- GeSiTe₃ (P-31m, no. 162), point defect V_Ge×, Ge-rich: ML-r²SCAN defect formation energy 1.36 eV